Estimates for ideal, clean interfaces

Compound; Theory; Remark; Work of separation [J/m²]
P63/mmc NiSb(10-11) on F-43m CuI(100); surrogate r2SCAN+rVV10; this method failed a lab check: work of separation; 1
cubic CoSi2(111) on top of tetragonal TaO2(110); surrogate r2SCAN+rVV10; -; 1.5
orthorhombic NiGe(011) on top of monoclinic Ag2ZnSiO4(010); surrogate r2SCAN+rVV10; this method failed a lab check: work of separation; 1.6
P4/mmm FePd(001) on Pca21 PtGeSe(100); surrogate r2SCAN+rVV10; this method failed a lab check: work of separation; 3
Fm-3m Pt(111) on P21/m Ir4Si5(100); surrogate r2SCAN+rVV10; -; 3.5
Pd(111) on Ti-ended Ti2SnC(0001) (211 MAX structure); surrogate r2SCAN+rVV10; this method has passed no lab check, and failed one on pairs that react; 5.5
tetragonal SrNb4O6(001) on top of tetragonal Ga2Te5(121); surrogate r2SCAN+rVV10; this method failed a lab check: work of separation; 1.2
hexagonal Pm(0001) on top of hexagonal Hf(10-10); surrogate r2SCAN+rVV10; -; 2.8
cubic Co2MnSi(111) on top of orthorhombic AgCd2GaS4(100); surrogate r2SCAN+rVV10; this method failed a lab check: work of separation; 2.1
hexagonal Zr5Si3(0001) on top of cubic Rh(110); surrogate r2SCAN+rVV10; -; 5.8
trigonal PtTe2(0001) on top of cubic Co2MnGe(111); surrogate r2SCAN+rVV10; -; 2.3
trigonal BaSb2O6(10-12) on top of rhombohedral AlF3(01-12); surrogate r2SCAN+rVV10; -; 1.1
cubic YIr2(100) on top of cubic ScRh3(110); surrogate r2SCAN+rVV10; -; 4
trigonal Te(10-10) on top of SnSe(010) (Cmcm); surrogate r2SCAN+rVV10; -; 0.3
orthorhombic Ru5Si3(010) on top of hexagonal Mg(0001); surrogate r2SCAN+rVV10; -; 2.8
cubic TiN(100) on top of orthorhombic Sr2PdO3(101); surrogate r2SCAN+rVV10; this method failed a lab check: work of separation; 1.2
rhombohedral PrAlO3(0001) on top of orthorhombic Sr2Ge(100); surrogate r2SCAN+rVV10; -; 1.1
Sr(111)–B-terminated YB2(0001) (aluminium diboride type) interface; surrogate r2SCAN+rVV10; this method has passed no lab check, and failed one on pairs that react; 3.2
cubic LaSn3(111) on top of cubic YB6(111); surrogate r2SCAN+rVV10; -; 1.2
cubic Pt(100) on top of cubic LaTe(100); surrogate r2SCAN+rVV10; -; 3.2
orthorhombic InPO4(011) on top of orthorhombic NaAlF4(010); surrogate r2SCAN+rVV10; -; 0.4
cubic NdTe(100) on top of cubic YPt2(111); surrogate r2SCAN+rVV10; -; 2.1
tetragonal IrO2(110) on top of cubic Rh(111); surrogate r2SCAN+rVV10; -; 2.6
R-3m Ba3V2O8(0001) on P4/mbm KAlF4(001); surrogate r2SCAN+rVV10; -; 0.6